Machine-learning estimates, not calculations

| compound | functional | remark | work of separation [J/m²] |
|---|---|---|---|
| Sb2Te2Se(0001) on a CaIn2P2(0001) substrate | ML-predicted r2SCAN+rVV10 | - | 0.93 |
| ErMg(111) on a VIr3(111) substrate | ML-predicted r2SCAN+rVV10 | - | 3.87 |
| Cu(100) on a LiI(100) substrate | ML-predicted r2SCAN+rVV10 | this method failed a lab check: work of separation | 0.58 |
| Co2Si(100) on a Pt3Ge2(100) substrate | ML-predicted r2SCAN+rVV10 | - | 3.9 |
| cubic CdS(100) on a SrHBr(001) substrate | ML-predicted r2SCAN+rVV10 | - | 0.53 |
| Cr(110) on Zr-ended CaZrO3(010) (orthorhombic perovskite structure) | ML-predicted r2SCAN+rVV10 | this method failed a lab check: a work of adhesion's change between two substrates | 1.91 |
| TaSi2(0001) on a PtSn2(111) substrate | ML-predicted r2SCAN+rVV10 | - | 2.05 |
| GaAs(110) on a Li2Te(110) substrate | ML-predicted r2SCAN+rVV10 | - | 0.38 |
| BiTi8O7(010) on a Ba3P4(010) substrate | ML-predicted r2SCAN+rVV10 | this method failed a lab check: work of separation | 1.16 |
| CoAl(110) on a PdGa(111) substrate | ML-predicted r2SCAN+rVV10 | - | 3.16 |
| I4/mmm Gd2BiO2(103) on I4/mmm Li2CN2(101) | ML-predicted r2SCAN+rVV10 | this method failed a lab check: work of separation | 0.63 |
| P63/mmc Lu(10-11) on P63mc ZnO(10-10) | ML-predicted r2SCAN+rVV10 | this method failed a lab check: work of separation | 3.18 |
| Gd2BiO2(103) on a PtO2(110) substrate | ML-predicted r2SCAN+rVV10 | this method failed a lab check: work of separation | 2.96 |
| C2/m CoGe(001) on R-3m Bi2Te3(0001) | ML-predicted r2SCAN+rVV10 | this method failed a lab check: work of separation | 1.25 |
| Pm-3m TiRe(110) on Fm-3m TiC(100) | ML-predicted r2SCAN+rVV10 | - | 4.7 |
| Fm-3m SrO(100) on P21/c Ca3WO6(001) | ML-predicted r2SCAN+rVV10 | - | 0.89 |